All results below come from a machine-learned surrogate that estimates what the named method would give; none is a calculation or measurement. Some random noise has been added.

Method: estimated HSE06; property: binding energy Eb for neutral pair from neutral constituents (energy cost of separating the pair); structure: W on Hf's site next to interstitial Pd in HfZrO4 (Pc, an ordered alloy); value: 4.6 eV.
As for the (Bi_Ga–V_Ga) defect complex in GaAs (gallium arsenide), the pairing energy (neutral pair from neutral constituents, > 0 is attractive) with estimated HSE06 comes out at 2.4 eV.
Estimated HSE06 | tantalum at an interstitial site added to a vacancy with three Mg on neighbouring lattice sites in α-germanium | neutral-interstitial binding energy | 2.7 eV
Q: What is the estimated r2SCAN segregation energy (final minus initial energy as the dopant leaves the semiconductor interior for the best interface site) for an extra oxygen atom between lattice sites at the plane of contact between lanthanum and silicon(100) (remark: an idealized interface)? A: -2.8 eV.
Here the segregation energy (dopant energy at the best interface site minus that inside the semiconductor) for indium occupying one Si site at the boundary between silicon(100) and a film of sodium (remark: an idealized interface) is given by estimated r2SCAN as about -1.5 eV.
Modelling the copper adatom adjacent to an added copper atom on top of the layer in 1L-MoTe2 (remark: all defects neutral) with estimated HSE06, one finds that the pair binding energy is 0.9 eV.
Turning to a pair made of Mo in an interstitial position and a substitutional Bi impurity (Mo(i)–Bi(Si)) in elemental silicon-I, the estimated HSE06 binding energy of the complex for neutral pair from neutral constituents (positive means attraction) amounts to 0.3 eV.
